A fitted model's guesses for materials that may not exist (not first-principles results)

ML-HSE06 run on orthorhombic TiOSe in P2₁2₁2₁ finished: electronic permittivity = 11.1